Calculated results with some random noise added

baddeleyite-type HfO2, Zr–S defect pair (ZrHf–SO); approximate HSE06 hybrid DFT (remark: S_O–Zr_Hf(+6) has rearranged away from the named sites; S_O–Zr_Hf(+6) may not be converged); transition level above valence band (+6/+4) 0.76 eV